Crystal; Space group; Functional; Mean interband ε″ (800–2500 nm)
Y6Ag5Sb; Immm; ML-r2SCAN; 29.6